Estimates, from a fitted model

# ML-estimated static relative permittivity; ML-estimated band-gap energy [electron-volts]
TbTiSbO₆ = 19.1 3.31
HgTi₂PbO₆ = 172 3.17
BaLi₂BrF₃ = 8.7 7.89
Ca₆TiO₈ = 13.7 4.47
Eu₆W₁₀O₃₉ = 10.8 3.73
Te₀.₄O₀.₆ = 18.8 3.16
orthorhombic Ba₃Al₂N₄ [P2₁2₁2₁, no. 19] = 23.3 2.38
Tm₂InFeO₆ = 19.6 2.29
PtBr2 = 6.1 1.87
RbV₂O₅ = 10.5 1.01
PbSi₀.₆₂C₀.₃₈O₃ = 21.7 4.08
MgNb₂Fe₂S₈ = 19.8 0.87
Ti₃SnO₈ = 47.2 3.19
RbB5PbO9 = 9.8 3.13
Y₂NiO₄ = 18.9 3.39
CeSO = 15.4 2.15
Nd₂MnNiO₆ = 18.5 1.47
LiZnF₃ = 9.4 7.84
Ca₃CoSe₄ = 12.6 1.79
Sr₃LaV₃O₁₂ = 11.0 3.27
SrGaAsS [P63mc] = 12.6 1.79
Al₀.₉In₀.₁N = 9.7 4.96
Sr₃MnNb₂O₉ = 40.5 2.41
Na4AsRuS2O12 = 6.8 2.58
VO₂F = 23.3 2.34
triclinic SBa₇O₁₂ [P1, no. 1] = 15.5 3.50
ZrTaInO₆ = 26.7 4.31
Ni₀.₇Co₀.₃Cl₂ = 5.2 3.31
CaNaNdSi3O9 = 9.3 6.58
OS = 4.35 3.51
PbSn₀.₅₆Ti₀.₄₄O₃ = 779 3.22
NO₂SrV = 18.4 1.78